Surrogate-model predictions

When orthorhombic NiSi(001) deposited on tetragonal Fe₂B(101) is calculated with surrogate r2SCAN+rVV10, the work of separation is 3.9 J/m².
When cubic VIr₃(111) deposited on cubic SrPd₂(111) is calculated with surrogate r2SCAN+rVV10, the work of separation is 2.9 J/m².